A fitted model's guesses for materials that may not exist (not first-principles results):

crystal  functional  remark  effective gate work function φm,eff [eV]
a-Al2O3–largely disordered Y3Sc interface, with 4.5 O/nm² at the interface  ML-r2SCAN  a learned potential made the glass; this method failed a lab check  3.2
a-HfO2–IrRu interface  ML-r2SCAN  a learned potential made the glass; this method failed a lab check  4.5
a-HfSiO4–Be3Mo interface, with 7 O/nm² at the interface  ML-r2SCAN  a learned potential made the glass; this method failed a lab check  4.1
a-ZrO2–Ta3Re interface  ML-r2SCAN  a learned potential made the glass; this method failed a lab check  3.9
a-HfO2–Mg3Ti interface, with 2 O/nm² at the interface  ML-r2SCAN  a learned potential made the glass; this method failed a lab check  3.4
a-HfSiO4–Mo3Au interface  ML-r2SCAN  a learned potential made the glass; this method failed a lab check  4.4
a-ZrO2–Sr3V interface  ML-r2SCAN  a learned potential made the glass; this method failed a lab check  3.6
a-ZrO2–largely disordered Pb3Ru interface  ML-r2SCAN  a learned potential made the glass; this method failed a lab check  4.1
a-ZrO2–crystalline Hf3Sc interface  ML-r2SCAN  a learned potential made the glass; this method failed a lab check  3.5
a-HfO2–crystalline TaAlC2 interface  ML-r2SCAN  a learned potential made the glass; this method failed a lab check  4.4
a-HfO2–crystalline Pt3V interface, with 2 O/nm² at the interface  ML-r2SCAN  a learned potential made the glass; this method failed a lab check  5.1
a-Al2O3–Pd3Sc interface  ML-r2SCAN  a learned potential made the glass; this method failed a lab check  4.4
a-Al2O3–crystalline Nb3MoC4 interface, with 4.5 O/nm² at the interface  ML-r2SCAN  a learned potential made the glass; this method failed a lab check  4.3
a-ZrO2–Al3Os interface  ML-r2SCAN  a learned potential made the glass; this method failed a lab check  3.7
crystalline AgIr on amorphous HfO2 with 7 O/nm² between them  ML-r2SCAN  a learned potential made the glass; this method failed a lab check  6.1
Be on amorphous ZrO2 with 4.5 O/nm² between them  ML-r2SCAN  a learned potential made the glass; this method failed a lab check  3.6